{"compound": "GaErO3–4H-SiC interface", "method": "ML-r²SCAN with hybrid band edges", "remark": "a learned potential made the glass; this method failed a lab check; 4f levels left out", "conduction-band edge of GaErO3 above that of 4H-SiC [eV]": -0.29}
{"compound": "Si0.7Mg0.3O1.7–single-layer molybdenum disulfide interface", "method": "ML-r²SCAN with hybrid band edges", "remark": "a learned potential made the glass; this method failed a lab check", "conduction-band edge of Si0.7Mg0.3O1.7 above that of MoS2 [eV]": 2.90}
{"compound": "La0.8Hf0.2O1.37N0.15–gallium nitride interface", "method": "ML-r²SCAN with hybrid band edges", "remark": "a learned potential made the glass; this method failed a lab check", "conduction-band edge of La0.8Hf0.2O1.37N0.15 above that of GaN [eV]": 1.49}
{"compound": "amorphous Ca0.6Ta0.4O1.6 on monolayer MoS2", "method": "ML-r²SCAN with hybrid band edges", "remark": "a learned potential made the glass; this method failed a lab check", "conduction-band edge of Ca0.6Ta0.4O1.6 above that of MoS2 [eV]": 3.10}